Compound, Symmetry, Theory, Remark, Estimated band gap [eV]
hexagonal IrP, P6_3/mmc, ML-hybrid DFT (HSE06), -, 0.0
orthorhombic Ga2CS, Pna2_1, ML-HSEsol, -, 3.0
monoclinic Ca2HoSbO6, Pc, ML-hybrid DFT (HSE06), 4f levels left out, 5.7
triclinic FrLiNaInF6, P-1, ML-HSEsol, -, 7.4
La8Cu7CrO24, Pm-3m, ML-hybrid DFT (HSE06), -, 0.0
orthorhombic Ba2Si2Te5, Pna2_1, ML-hybrid DFT (HSE06), -, 2.0
monoclinic Ca2LaRuO6, C2, ML-DD-r2SCANH with spin-orbit coupling, -, 3.2
B4As3S4, P-3, ML-hybrid DFT (HSE06), -, 1.8